Estimates, from a fitted model

For each compound: ML-estimated elastic constant C13 [GPa]; ML-estimated volume per atom [Å³]; ML-estimated thermal conductivity [W m⁻¹ K⁻¹]
HNO<sub>3</sub>: 11, 10.73, 2.07
Nd<sub>1.4</sub>O<sub>3</sub>Y<sub>0.6</sub>: 100, 16.19, 4.29
BCo<sub>2</sub>Fe<sub>2</sub>Gd: 100, 12.81, 13.9
F<sub>2</sub>: 2.7, 15.15, 2.33
P0.96Ge0.04: 16, 21.6, 7.4
Re1 Sn2 (No. 194): 71, 20.2, 13.3
AlPSe<sub>4</sub>: 18, 26.9, 2.11
TiGeO4: 160, 10.06, 4.97
Fe<sub>0.85</sub>Zn<sub>0.15</sub>CO<sub>3</sub>: 78, 9.98, 3.23
P<sub>4</sub>Si<sub>3</sub>: 42, 19.05, 12.0
F<sub>14</sub>Ir<sub>2</sub>MgPd<sub>2</sub>: 31, 13.06, 2.42
As<sub>0.75</sub>P<sub>0.25</sub>: 28, 21.5, 5.8
P4/nmm CuFI: 19, 20.8, 2.28
R-3 Be1.98Pb0.02SiO4: 100, 8.88, 15.5
YCo2B2C: 130, 10.87, 25.3